Machine-learning estimates, not calculations

When face-centered cubic Ni(100) grown on tetragonal Cr5B3(001) is calculated with estimated r²SCAN+rVV10, the work of separation is 6.04 J/m^2. When face-centered cubic Ag(111) grown on orthorhombic InI(001) is calculated with estimated r²SCAN+rVV10 (remark: this method failed a lab check: work of separation), the work of separation is 0.69 J/m^2. We ran estimated r²SCAN+rVV10 on D8m V5Si3(101) grown on FeB-type ZrGe(010) and found that its work of separation is 3.21 J/m^2. When hexagonal TaSi2(10-10) grown on β-WP2(010) is calculated with estimated r²SCAN+rVV10, the work of separation is 2.92 J/m^2. When CsCl-type YbPd(111) grown on tetragonal YB4(110) is calculated with estimated r²SCAN+rVV10, the work of separation is 3.76 J/m^2. We ran estimated r²SCAN+rVV10 on orthorhombic BaSiO3(001) grown on defect chalcopyrite ZnIn2Te4(001) and found that its work of separation is 0.59 J/m^2. When Cmcm V2B3(010) on Pm-3m SrTl(100) is calculated with estimated r²SCAN+rVV10, the work of separation is 2.44 J/m^2. We ran estimated r²SCAN+rVV10 on cubic LaPd3(110) grown on cubic MgAu(110) and found that its work of separation is 2.75 J/m^2. When cubic ZrMo2(111) grown on cubic Li2S(111) is calculated with estimated r²SCAN+rVV10 (remark: this method failed a lab check: work of separation), the work of separation is 1.16 J/m^2. We ran estimated r²SCAN+rVV10 on tetragonal Nb3B2(100) grown on monoclinic TaS3(10-2) and found that its work of separation is 2.61 J/m^2. When the Pb(001)/ZrC(110) (rock salt structure) interface is calculated with estimated r²SCAN+rVV10 (remark: this method has passed no lab check, and failed one on pairs that react), the work of separation is 2.13 J/m^2. When bcc Ra(110) grown on orthorhombic V2C(110) is calculated with estimated r²SCAN+rVV10, the work of separation is 2.05 J/m^2. When TaN(10-10) (P-62m) grown on cubic NdSe(100) is calculated with estimated r²SCAN+rVV10, the work of separation is 2.52 J/m^2. When Fd-3m YRh2(100) on P-3m1 CaI2(0001) is calculated with estimated r²SCAN+rVV10 (remark: this method failed a lab check: work of separation), the work of separation is 0.55 J/m^2. We ran estimated r²SCAN+rVV10 on perovskite GdGaO3(100) grown on C-type Gd2O3(110) and found that its work of separation is 1.26 J/m^2. When P42/mnm MgH2(100) on P63/mmc BN(0001) is calculated with estimated r²SCAN+rVV10, the work of separation is 0.2 J/m^2. We ran estimated r²SCAN+rVV10 on P63/mmc Co(10-10) on Pm-3m ThTe(111) and found that its work of separation is 2.96 J/m^2. When P-3m1 SiTe2(01-11) on Cmcm ZrGe2(001) is calculated with estimated r²SCAN+rVV10, the work of separation is 1.33 J/m^2. We ran estimated r²SCAN+rVV10 on fcc Pt(100) grown on hexagonal HfB2(11-20) and found that its work of separation is 5.55 J/m^2. We ran estimated r²SCAN+rVV10 on body-centered tetragonal In(101) grown on tetragonal AlInAs2(100) [zincblende (110)] (remark: this method failed a lab check: work of separation) and found that its work of separation is 0.78 J/m^2. We ran estimated r²SCAN+rVV10 on Pm-3m SrTiO3(100) on Pnma Ba3GeO(010) and found that its work of separation is 1.64 J/m^2. When face-centered cubic Ni(100) grown on tetragonal PtS(101) is calculated with estimated r²SCAN+rVV10 (remark: this method failed a lab check: work of separation), the work of separation is 2.91 J/m^2. When Cmcm NbB(001) on Fm-3m K2PdCl6(111) is calculated with estimated r²SCAN+rVV10 (remark: this method failed a lab check: work of separation), the work of separation is 1.74 J/m^2. We ran estimated r²SCAN+rVV10 on tetragonal Mo5Ge3(110) grown on scheelite-type SrZnF4(112) (remark: this method failed a lab check: work of separation) and found that its work of separation is 1.17 J/m^2.